Properties predicted by machine learning for possibly hypothetical materials

ScSi on an AlGaN2(10-10) substrate
functional: ML-r2SCAN with HSE06 band edges
remark: this method failed a lab check
φBp: 2.53 eV

K6Ti7Si4Ru2O26 (R-3)
functional: ML-r²SCAN
largest atom-resolved magnetic moment: 0.54 μ_B

orthorhombic IrRhYLa (Amm2, orthorhombic)
functional: ML-r²SCAN
tensile modulus: 75 GPa

rhombohedral Th3Nd2 (R-3m, rhombohedral)
functional: ML-r²SCAN
reflectivity (633 nm): 70.1 %

ZnCr3B6 (P21/m)
functional: ML-r²SCAN
largest magnetic moment from the spin density integrated over an atomic sphere: 1.65 μ_B

orthorhombic aluminum niobate (AlNbO4) (Pbcn, orthorhombic), (010) slab
functional: ML-r²SCAN
occupied surface-state energy referenced to the valence band top: 0.144 eV

monoclinic Ti3AlO8 (P2/m, monoclinic)
functional: ML-r2SCAN+U
imaginary dielectric function ε2 (interband only) at 3 eV: 1.03

orthorhombic zirconium dialuminide (ZrAl2) (Cmmm, orthorhombic)
functional: ML-r²SCAN
vibrational free energy at 1000 K: -297 meV atom⁻¹

trigonal LiKSeO4 (P31c, trigonal)
functional: ML-r²SCAN
ab-plane effective electron mass: 0.66 m0

Na2GeS3 (P4/nbm)
functional: ML-r2SCAN+rVV10
bandgap pressure coefficient αP: -9 meV/GPa

SrPr2Se4 (Pnma)
functional: ML-HSE
electronic contribution to the polarizability: 31.3 Å³ per formula unit

tetragonal Al4Ga3TaLa2 (P-4m2, tetragonal)
functional: ML-r²SCAN
reflectivity (650 nm): 58.5 %